Learned estimates of DFT results for materials that may not exist (not calculations).

Compound  Symmetry  Theory  Minimum unscreened ħω_p over polarizations [eV]
La3MnBi3Rh11  P42/mcm  ML-DFT-r2SCAN  2.33
Y2Mn6GePd5  C2  ML-DFT-r2SCAN  1.52
monoclinic Ti3Nb2Co2 intermetallic  No. 12  ML-DFT-r2SCAN  2.45
hexagonal Ga7Zn3 intermetallic  No. 186  ML-DFT-r2SCAN  6.51
monoclinic La2HfAu6 intermetallic  No. 12  ML-DFT-r2SCAN  2.57
hexagonal calcium rhodium gallium silicide (CaRh3GaSi)  No. 187  ML-DFT-r2SCAN  3.12
tetragonal Ba2Mg4ZnCu2Ru3  No. 115  ML-DFT-r2SCAN  2.16
Sc3RhB7  Cmcm  ML-DFT-r2SCAN  2.02
orthorhombic RbAg6O8(NO3)  No. 42  ML-DFT-r2SCAN  1.41
tetragonal zirconium tin antimonide (Zr2SnSb3)  No. 115  ML-DFT-r2SCAN  1.67
orthorhombic Sc3In intermetallic  No. 71  ML-DFT-r2SCAN  2.47
hexagonal scandium nickel silicide (ScNi6Si4)  No. 187  ML-DFT-r2SCAN  2.89
monoclinic calcium aluminum germanide (Ca3Al2Ge3)  No. 6  ML-DFT-r2SCAN  0.82
rhombohedral nickel silver phosphide (NiAg2P)  No. 160  ML-DFT-r2SCAN  3.81
tetragonal Co9Ga8Sn2 intermetallic  No. 123  ML-DFT-r2SCAN  2.41
hexagonal Mn6PtAu2 intermetallic  No. 189  ML-DFT-r2SCAN  2.82